rhombohedral AuNb2VSb8(0001) surface (space group R3m); ML-r2SCAN meta-GGA; surface formation energy 0.57 J/m^2
cubic Y4PtZn(331) surface (space group F-43m); ML-r2SCAN meta-GGA; vacuum work function 3.23 eV
Ibam Ba2ZnAs2(010) on R-3m NaTlO2(10-14); ML-r²SCAN+rVV10 (remark: this method failed a lab check); separation work 0.85 J/m^2
orthorhombic Ni12Mo3WC12 (space group Pna2_1); ML-r2SCAN meta-GGA; shear modulus 114 GPa
SrPtSeO6 (space group P312), (11-22) surface; ML-r2SCAN meta-GGA; ionization potential (IP) 5.70 eV
triclinic Cu8SnSi3S12 (space group P1); ML-r2SCAN meta-GGA; electron effective mass 0.29 m_0
Rb3Mn3IrF12 (space group Im-3m); ML-r²SCAN+U; heat of formation -2.75 eV/atom
SmRu2Ga2 (space group Pm); ML-DFT (PBEsol); shear modulus 38.0 GPa
GdGe3Mo27W8 (space group I4/mmm); ML-revTPSS; predicted bandgap 0.00 eV
junction between InGaAs (In fraction 0.5625) and Cd0.25Mg0.75S0.3125Se0.6875 on InAs(110); ML-HSE06 with spin–orbit coupling (remark: this method failed a lab check); hole barrier from In0.5625Ga0.4375As into Cd0.25Mg0.75S0.3125Se0.6875 1.60 eV
cubic ScPdSb (space group F-43m); ML-r2SCAN meta-GGA; compression modulus 107 GPa
BaSrBiF (space group P4/nmm), F vacancy; ML-DD-RSH-CAM (remark: further charges may be stable); (+/0) defect level above the top of the valence band 1.04 eV
BaGe4O9 (space group C2); ML-r2SCAN meta-GGA; shear modulus 52 GPa
monoclinic CaPdGa (space group Cm), single Ga ↔ Pd site swap, charge: 0; ML-r2SCAN meta-GGA; formation energy of a close antisite pair 0.62 eV
P-3m1 SiTe2(0001)/Fm-3m Ni(111); ML-r²SCAN+rVV10 (remark: this method failed a lab check); separation work 1.99 J/m^2
YNiSn2 (space group Cmcm); ML-r2SCAN meta-GGA; heat of formation -0.55 eV/atom
Hf5Ga3/c-BN(001) contact; ML-r2SCAN meta-GGA; specific interface energy γ_i 3.00 J/m^2
triclinic C10H20O3S2 (space group P-1), V_C defect; ML-HSE06 hybrid DFT (remark: further charges may be stable); (0/-) defect level above the top of the valence band 4.38 eV
Ti4Ga3SiC3 (space group Cmmm); ML-r2SCAN meta-GGA; compression modulus 153 GPa
P-3m1 BaMg2Bi2(10-11) covered by Fd-3m La2Sn2O7(100); ML-r²SCAN+rVV10 with HSE06 band edges; hole barrier from La2Sn2O7 into BaMg2Bi2 -3.78 eV
amorphous SiO2/HfO2 gate stack with 75% Mg–25% In oxide dipole layer; ML-r2SCAN meta-GGA (remark: a learned potential made the glass; this method failed a lab check; the HfO2 is largely crystalline); ΔV_th -0.320 V
monoclinic AuHgN (space group C2/m); ML-HSE06 hybrid DFT; predicted bandgap 0.00 eV
Nb6Ir5 (space group C2/m); ML-r2SCAN meta-GGA (remark: without LO-TO splitting); ω_max(Γ) 246 cm^-1
TiSi2/SiGe(110) contact; ML-r²SCAN with HSE06 band edges (remark: this method failed a lab check); n-type SBH 0.64 eV